LaS(100) covered by Pd7Se4(010) by ML-r²SCAN+rVV10 -> work function difference (film minus the substrate) 2.91 eV
tetragonal K2Ba(O2)2 (I4/mmm) by ML-r²SCAN+rVV10 -> m_n* parallel to the (001) plane 0.79 m0